Estimates, from a fitted model

For each compound: ML-estimated enthalpy of formation [eV/atom]; ML-estimated Debye temperature [K]; ML-estimated thermal conductivity [W/(m K)]; ML-estimated bulk modulus K [GPa]; ML-estimated atomic volume [Å³]
Mo₂Fe: 0.05 426 15.1 255 14.12
BiHf: -0.44 199 9.5 90 24.6
BaGa3: -0.43 261 10.9 43.8 25.0
K5YO4: -2.01 322 2.27 42.8 20.3
cubic TiRb₂H₆ [Fm-3m]: -0.32 275 2.25 21.2 14.94
V₂Rb₂P₆O₂₁: -2.45 387 2.32 33.9 14.18
Be₁₇Sr₁₂O₂₉: -3.13 544 4.59 111 12.13
cobalt digermanide: -0.14 397 33.5 143 14.39
SbBrO: -1.13 173 1.48 25.0 22.5
MnMgMo3O8: -2.21 476 4.65 151 11.16
YTlI4O12: -0.91 219 0.96 35.3 16.14
HfAl₂.₄₈Zn₀.₅₂: -0.44 429 37.0 108 16.94
H₂Ni₂O₅Si: -1.78 556 4.73 92 9.39
hexagonal dipotassium diselenide [P-62m]: -1.10 190 1.12 18.9 35.1
Sn₃Gd₅: -0.81 219 1.71 57 28.9
tetragonal CdMn [P4/nmm]: 0.00 247 25.9 67 18.14
FeGe2Te3: -0.17 216 1.49 38.4 24.7
Sn₆Cl₁₃: -1.13 170 0.86 27.1 26.6
NdTeBr: -1.89 179 1.11 36.0 32.5
Gd₂Sm₃P₅: -1.71 333 3.35 87 23.7
Ti₃Sr₂O₈: -3.40 518 3.00 140 12.35
Ag₁₂Sb₄S₁₃: -0.21 127 0.322 27.3 22.1
NaSO₃: -1.82 355 1.75 29.1 13.44
CeMg₂.₉₄Fe₀.₀₆: -0.10 278 16.8 41.1 25.9